Estimated by a model fitted to DFT

zinc blende Si0.5Ge0.5, F at an interstitial site complexed with Fe at an interstitial site (F_i–Fe_i), an ordered alloy | ML-estimated HSE06 hybrid DFT | binding energy (positive if they attract) (F_i(-1) + Fe_i(0) → F_i–Fe_i(-1)): 0.29 eV